Rough figures, taken from calculations and perturbed at random

## Al2O3 (C2/m), +4 state of interstitial Ge, θ-phase
approximate r2SCAN results
remark: In r2SCAN a form with the displaced host atom further from the guest, or the host further rearranged, lies up to 0.2 eV below the lowest compact form
migration barrier (along [0 1 0]): 1.13 eV

## GaAs (F-43m), W migration by the interstitial mechanism, zinc-blende, charge 0
approximate r2SCAN results
remark: At the highest saddle the closed shell isn't the lowest electronic state; If the spin changes on the way, to 2 unpaired electrons, the barrier in r2SCAN in the smaller cell could be as low as 1.54 eV
migration barrier (in all three dimensions): 1.61 eV

## BN (P63/mmc), P migration by the interstitial mechanism, hexagonal, charge +1, unpaired electrons: 2
approximate r2SCAN results
rate-limiting migration barrier (within the (0 0 1) plane): 0.07 eV

## zinc-blende CdTe, substitutional P on the Te sublattice diffusing with a Te vacancy, q = +1
approximate r2SCAN results
rate-limiting migration barrier (in all three dimensions): 1.77 eV

## AlAs (F-43m), interstitial lithium diffusion, zinc-blende, charge +1
approximate r2SCAN results
rate-limiting migration barrier (in all three dimensions): 0.3 eV

## TiC, N_C–V_C complex, rock-salt
approximate r2SCAN results
migration barrier (in all three dimensions): 3.47 eV

## Y2O3 (Ia-3), S migration by the vacancy mechanism, bixbyite, on O's site, paired with a vacancy of O, charge +2
approximate r2SCAN results
migration barrier (in all three dimensions): 2.6 eV

## Ni (Fm-3m), Ag_Ni-V_Ni pair, fcc
approximate r2SCAN results
migration enthalpy (in all three dimensions): 1.37 eV

## GeO2 (P42/mnm), Si(Ge) diffusing via V(Ge) in charge state -4, rutile
approximate r2SCAN results
long-range migration barrier (along [0 0 1]): 2.41 eV

## Sc2O3, vacancy-mediated In_Sc (V_Sc partner) [-3], bixbyite
approximate r2SCAN results
migration barrier (in all three dimensions): 2.31 eV

## bixbyite In2O3, interstitial As atoms with charge +5
approximate r2SCAN results
remark: r2SCAN's barrier changed by -0.31 eV from the smaller supercell to the larger, so it may not be converged in the cell's size; In r2SCAN a form with the displaced host atom further from the guest, or the host further rearranged, lies up to 0.2 eV below the lowest compact form
rate-limiting migration barrier (in all three dimensions): 1.08 eV

## hafnon, HfSiO4, interstitial Zn atom carrying total charge +2
approximate r2SCAN results
hopping barrier for long-range diffusion (along [0 0 1]): 0.06 eV

## La2O3 (P-3m1), vacancy-assisted In on La sites (with V_La), q = -3, hexagonal
approximate r2SCAN results
migration enthalpy (within the (0 0 1) plane): 1.45 eV

## rock-salt MgO, Cl(i)^+1
approximate r2SCAN results
rate-limiting migration barrier (in all three dimensions): 1.91 eV

## YF3, -2 state of C interstitial, orthorhombic, unpaired electrons: 2
approximate r2SCAN results
migration barrier (along [0 0 1]): 0.92 eV

## BeO (P63mc), carbon migration by the vacancy mechanism, wurtzite, on O's site, paired with a vacancy of O, charge 0
approximate HSE06 results
kinetic barrier to long-range diffusion (within the (0 0 1) plane): 2.83 eV

## Ga2O3, Ni interstitial carrying total charge +2, β-phase, unpaired electrons: 2
approximate r2SCAN results
migration barrier (along [0 1 0]): 0.33 eV

## SrTiO3 (I4/mcm), Cu migration by the interstitial mechanism, tetragonal, charge +1
approximate r2SCAN results
migration barrier (in all three dimensions): 1.6 eV

## 4H-SiC, substitutional O on the Si sublattice diffusing with a Si vacancy, q = 0, unpaired electrons: 2
approximate HSE06 results
remark: In r2SCAN the search met a form with two or more host atoms on other elements' sites, 5.6 eV under the path's top; The r2SCAN search in 96 sites also met a path whose top is at only about 6.6 eV; If the spin changes on the way, to 0 unpaired electrons, the barrier in r2SCAN could be as low as 5.44 eV; If the spin changes on the way, to 0 unpaired electrons, the barrier in HSE06 could be as low as 5.82 eV, or lower if opposite spins part; In r2SCAN, in the smaller cell, this record's own spin lies at only 6.23 eV at the highest saddle of the path with 0 unpaired electrons
long-range migration barrier (within the (0 0 1) plane): 7.54 eV

## Cu2O (Pn-3m), interstitial H diffusion, cuprite, charge -1
approximate HSE06 results
remark: The lowest form's or the saddle's largest moves, in the smaller cell and then in HSE06, add up to over 0.8 Å, so HSE06's value is less sure
long-range migration barrier (in all three dimensions): 0.08 eV

## HfZrO4 (Pc), +1 state of the Na interstitial, ordered ferroelectric
approximate r2SCAN results
rate-limiting migration barrier (along [1 0 0]): 2.12 eV

## BAs (F-43m), Ge migration by the vacancy mechanism, zinc-blende, on B's site, paired with a vacancy of B, charge -2
approximate HSE06 results
diffusion barrier (in all three dimensions): 3.8 eV

## ZnO, Cd_Zn bound to a nearest-neighbour Zn vacancy [-2], wurtzite
approximate r2SCAN results
migration barrier (in all three dimensions): 1.28 eV

## monoclinic HfO2, La interstitial with charge +3
approximate r2SCAN results
remark: In r2SCAN a form with the displaced host atom further from the guest, or the host further rearranged, lies up to 0.1 eV below the lowest compact form
energy barrier for diffusion (excluding formation) (along [1 1 0]): 2.16 eV